Surrogate-model predictions

YRh$_2$(111) [Fd-3m]/Pt$_3$Te$_4$(0001) [R-3m] / surrogate r2SCAN+rVV10 / work per unit area to separate the interface into two free surfaces 2.03 J/m²
Fm-3m Rb2SnCl6(111) on P-62m CaAgAs(0001) / surrogate r2SCAN+rVV10 / work per unit area to separate the interface into two free surfaces 0.87 J/m²
Zr$_3$AlN(021) [Cmcm]/ZrTe$_2$(0001) [P-3m1] / surrogate r2SCAN+rVV10 / work per unit area to separate the interface into two free surfaces 1.54 J/m²
Nb(110) [Im-3m]/Lu$_2$O$_3$(110) [Ia-3] / surrogate r2SCAN+rVV10 (remark: this method failed a lab check: work of separation) / work per unit area to separate the interface into two free surfaces 1.81 J/m²
NbGa$_3$(101) [I4/mmm]/SrBi$_2$O$_4$(100) [C2/m] / surrogate r2SCAN+rVV10 (remark: this method failed a lab check: work of separation) / work per unit area to separate the interface into two free surfaces 0.46 J/m²
MoP(10-11) [P-6m2]/NaHF$_2$(11-20) [R-3m] / surrogate r2SCAN+rVV10 (remark: this method failed a lab check: work of separation) / work per unit area to separate the interface into two free surfaces 0.69 J/m²
HfO$_2$(011) [Pbca]/BiGaO$_3$(001) [Pcca] / surrogate r2SCAN+rVV10 / work per unit area to separate the interface into two free surfaces 1.66 J/m²
YPt$_2$(100) [Fd-3m]/Rh$_2$P(100) [Fm-3m] / surrogate r2SCAN+rVV10 / work per unit area to separate the interface into two free surfaces 3.73 J/m²
MnAl(001) [P4/mmm]/Fe$_3$Si(100) [Fm-3m] / surrogate r2SCAN+rVV10 / work per unit area to separate the interface into two free surfaces 5.95 J/m²
Mo$_3$Ge(110) [Pm-3n]/Bi$_2$Ru$_2$O$_7$(110) [Fd-3m] / surrogate r2SCAN+rVV10 / work per unit area to separate the interface into two free surfaces 3.9 J/m²
Fd-3m YPt2(110) on Ama2 Sr2SnS4(100) / surrogate r2SCAN+rVV10 (remark: this method failed a lab check: work of separation) / work per unit area to separate the interface into two free surfaces 1.52 J/m²
P63/mmc Hf(0001) on Pnma YScO3(100) / surrogate r2SCAN+rVV10 (remark: this method failed a lab check: work of separation) / work per unit area to separate the interface into two free surfaces 2.4 J/m²
TiGe$_2$(001) [Fddd]/LuPO$_4$(110) [I4$_1$/amd] / surrogate r2SCAN+rVV10 (remark: this method failed a lab check: work of separation) / work per unit area to separate the interface into two free surfaces 0.61 J/m²
I-42m Cu2CdSiTe4(103) on Pmn21 Cu2ZnSiS4(010) / surrogate r2SCAN+rVV10 / work per unit area to separate the interface into two free surfaces 0.31 J/m²
YSi$_2$(10-10) [P6/mmm]/TlInS$_2$(0001) [P6$_3$/mmc] / surrogate r2SCAN+rVV10 (remark: this method failed a lab check: work of separation) / work per unit area to separate the interface into two free surfaces 0.36 J/m²
Fm-3m Fe3Al(111) on P-31m CdAs2O6(10-10) / surrogate r2SCAN+rVV10 (remark: this method failed a lab check: work of separation) / work per unit area to separate the interface into two free surfaces 3.59 J/m²